Within ML-r2SCAN meta-GGA, TbMgRhIn3 [Pmma, #51] (remark: probably metallic, and in good metals electrons carry most of the heat) is found to have a minimum lattice thermal conductivity κ_min of 0.618 W m⁻¹ K⁻¹.

InSb3 [R-3m, #166] was studied in ML-r2SCAN+rVV10 (remark: probably metallic, and in good metals electrons carry most of the heat), where its minimum lattice thermal conductivity κ_min equals 0.373 W m⁻¹ K⁻¹.

Within ML-r2SCAN meta-GGA, MnNi5Rh4 [P4/mmm, #123] (remark: probably metallic, and in good metals electrons carry most of the heat) is found to have a minimum lattice thermal conductivity κ_min of 1.24 W m⁻¹ K⁻¹.

Within ML-r2SCAN+rVV10, PdAs2 [C2] is found to have a minimum lattice thermal conductivity κ_min of 0.746 W m⁻¹ K⁻¹.